Output of a DFT surrogate for materials that may not exist.

Calculations on Al2PdY8 (C2/m, No. 12) with ML-r²SCAN yield a modulus of rigidity of 24 GPa.
With ML-r²SCAN, we obtain for a neutral W vacancy defect (v_W) in Ga5W3 (Pbam, No. 55) (μ_W at the W-rich limit) a formation energy of 0.2 eV.
With ML-r²SCAN, we obtain for Hg2NbO6V (P1, No. 1) an electron effective mass m* of 1.1 m_0.
With ML-HSEsol, we obtain for Lu3Ni2O6 (I-43m, No. 217) a predicted band gap of 2.0 eV.
Calculations on a vanadium tetraphosphide contact to 4H-SiC(0001) with ML-r²SCAN with HSE06 band edges (remark: this method failed a lab check) yield an n-SBH of 0.7 eV.
With ML-r²SCAN+rVV10 on a learned potential's paths, we obtain for migration of the Te interstitial in Li2Mg2Te3 (Cmcm, No. 63) (path: the easiest) an activation energy for migration of 0.4 eV.
Calculations on KNbO3/Ba0.5Sr0.5ZrO3 on LaAl0.75Sc0.25O3(001) with an ML model of a dielectric-dependent hybrid with spin–orbit coupling (remark: this method failed a lab check) yield a conduction band offset of Ba0.5Sr0.5ZrO3 with respect to KNbO3 of 2.3 eV.
With ML-r²SCAN, we obtain for Au3Ba2Mg (Pmm2, No. 25) a predicted band gap of 0.0 eV.